Machine-learned estimates follow: all values approximate what the named method would give, and none is a calculation or measurement. Some random noise has been added.

Using ML-estimated r2SCAN, we find that the interface segregation energy (referenced to the dopant inside the semiconductor, negative if the best interface site attracts it) for substitutional Al at the interface of Ni2Si on SiGe(110) (remark: an idealized interface) is -1.1 eV.
Here the segregation energy (energy change on moving the dopant from inside the semiconductor to its most stable interface site) for substitutional Mg at the interface of Ta0.6Si0.4O2.3 on Si(001) (remark: an idealized interface; a learned potential made the glass) is given by ML-estimated r2SCAN as -1.6 eV.
Modelling a substitutional Sb atom at an interface site in the Nb/Si(110) stack (remark: an idealized interface) with ML-estimated r2SCAN, one finds that the interface segregation energy (lowest-energy interface site minus semiconductor bulk site) is -0.76 eV.
When the C interstitial at the buried interface of Gd3Si5-covered SiGe(110) (remark: an idealized interface) is treated with ML-estimated r2SCAN, the segregation energy is about -3.5 eV.
At the ML-estimated r2SCAN level, the segregation energy per dopant atom for an interface between Sc3In and Si(110) containing a single Hf interstitial (remark: an idealized interface) is -1.9 eV.
Checked the ML-estimated r2SCAN segregation energy (negative when the best interface site is more stable than a site inside the semiconductor) for an interface between TaSi2 and Ge(110) containing Ga on the Ge sublattice (remark: an idealized interface) and got -0.3 eV.
Going by ML-estimated r2SCAN, the segregation energy (energy change on moving the dopant from inside the semiconductor to its most stable interface site) for the O_i defect placed at the ZrSi2 (C49)-on-SiGe(110) interface (remark: an idealized interface) should be -2.1 eV.
For the interface segregation energy (lowest-energy interface site minus semiconductor bulk site) for the S-on-Si substitution at the interface of Ti2AlN on Si(110) (remark: an idealized interface), the ML-estimated r2SCAN value is -3.03 eV.
As for an interface between Zr5Te4 and Si(110) containing substitutional S (remark: an idealized interface), the segregation energy (final minus initial energy as the dopant leaves the semiconductor interior for the best interface site) with ML-estimated r2SCAN comes out at -3.7 eV.
The segregation energy per atom (most stable interface position minus a position inside the semiconductor) that ML-estimated r2SCAN assigns to the C_i defect at the interface between LaCu2 and SiGe(001) (remark: an idealized interface) is -2.80 eV.
[ML-estimated r2SCAN] The interface segregation energy (lowest-energy interface site minus semiconductor bulk site) for an interface between Ti0.8Si0.2O2 and SiGe(001) containing one Cr atom in an interstitial position (remark: an idealized interface; a learned potential made the glass) is -0.3 eV.
The ML-estimated r2SCAN number for the solute segregation energy (energy with the dopant at its preferred interface site less that with it in the semiconductor) of a single Ge atom replacing Si at the interface of PtIn2 on Si(001) (remark: an idealized interface) is about 0.0 eV.
